All results below come from a machine-learned surrogate that estimates what the named method would give; none is a calculation or measurement. Some random noise has been added.

The capture energy (drop in energy on adding one neutral interstitial to the neutral cluster) for the complex formed when the Al_i defect joins the dopant-decorated vacancy Te3V in α-Ge, according to ML-estimated HSE06, is 1.52 eV.
The ML-estimated HSE06 value of the binding energy of the added interstitial for the complex formed when interstitial oxygen joins a dopant-vacancy complex of composition SeV in diamond cubic Si (remark: all defects neutral) is about 2.9 eV.
Method: ML-estimated HSE06; property: binding energy of the complex (neutral pair from neutral constituents, isolated defects minus complex); structure: the Cuᵢ-O_Si complex in zinc-blende Si₀.₅Ge₀.₅ (F4̄3m, No. 216, an ordered alloy); value: 1.54 eV.
This section concerns diamond-cubic Ge (Fd-3m) containing an interstitial gold atom attached to a single P3V defect (remark: all defects neutral), whose interstitial trapping energy in ML-estimated HSE06 is about 4.49 eV.
The ML-estimated HSE06 prediction for the binding energy (positive if they attract) (between neutral defects) of a sulfur–carbon defect pair ($\mathrm{S_{i}}$–$\mathrm{C_{i}}$) in α-Ge is 1.3 eV.
The ML-estimated HSE06 data give the binding energy (> 0 is attractive) for neutral pair from neutral constituents for a complex of Sb on a lattice site and a Cu interstitial defect (Sb_Ge–Cuᵢ) in α-Ge as about 0.35 eV.
The short answer is that the ML-estimated HSE06 binding energy (positive if they attract) (between neutral defects) for the antimony–ruthenium complex (Sb<sub>Ge</sub>–Ru<sub>Si</sub>) in zinc-blende SiGe (ordered alloy phase) is 1.6 eV.
The entry for Fe_i–Se_Si in Si records the ML-estimated HSE06 binding energy (positive if they attract) (between neutral defects) as 0.7 eV.
